{"formula": "Ni (100) contact to 1L Sb2Te3", "xc": "ML-r2SCAN+rVV10", "unrelaxed W_sep [J/m2]": 2.7}
{"formula": "KLiCrO4", "sg": "Pna21", "xc": "ML-r2SCAN meta-GGA", "remark": "without LO-TO splitting", "top zone-centre optical mode [cm^-1]": 992}
{"formula": "rhombohedral KYS2 (0001)/trigonal Li2CeP2 (0001)", "xc": "ML-r2SCAN+rVV10", "remark": "this method failed a lab check", "work of separation W_sep [J/m2]": 0.5}
{"formula": "crystalline TiInN2 on amorphous Al2O3 with 2 O/nm² between them", "xc": "ML-r2SCAN meta-GGA", "remark": "a learned potential made the glass; this method failed a lab check", "effective work function [eV]": 4.2}
{"formula": "Be in an hcp Co matrix (T = 400 K)", "xc": "ML-r2SCAN meta-GGA", "grain boundary segregation free energy [eV]": -0.3}
{"formula": "magnesium scandium oxide (Mg2Sc2O5)", "sg": "C2/m", "xc": "ML-r2SCAN meta-GGA", "electron effective mass m* [m0]": 1.3}
{"formula": "amorphous SiO2/HfO2 with an oxide layer of 75% Li and 25% La", "xc": "ML-r2SCAN meta-GGA", "remark": "a learned potential made the glass; this method failed a lab check; the HfO2 is largely crystalline", "shift in threshold voltage [V]": -0.84}
{"formula": "Ni(001) on BaO-ended BaTiO3(001) (cubic perovskite structure)", "xc": "ML-r2SCAN+rVV10 with HSE06 band edges", "φ_Bn [eV]": 1.2}
{"formula": "In0.1875Al0.8125As0.1875P0.8125/AlAs0.6875P0.3125, (110) orientation, at the in-plane lattice constant of Ge", "xc": "ML-HSE06+SOC", "remark": "this method failed a lab check", "valence band lineup (In0.1875Al0.8125As0.1875P0.8125 measured from AlAs0.6875P0.3125) [eV]": -0.1}
{"formula": "nickel manganese sulfide (NiMn2S4)", "sg": "Pmm2", "xc": "ML-r2SCAN meta-GGA", "E_f [eV per atom]": -0.8}
{"formula": "Li2BeSnTe4", "sg": "I-42m", "case": "Ga on Be's site, in the growth that favours it most", "xc": "ML-r2SCAN+rVV10 with HSE06 band edges", "remark": "further charges may be stable", "ΔH_f (E_F = E_VBM + E_g/2) [eV]": 0.1}
{"formula": "melt-quenched amorphous Si–Hf–O–N (21.1 at.% Si, 14.7 at.% Hf, 49.4 at.% O and 14.8 at.% N)", "xc": "ML-r2SCAN meta-GGA", "remark": "a learned potential made the glass", "static relative permittivity ε_r": 10}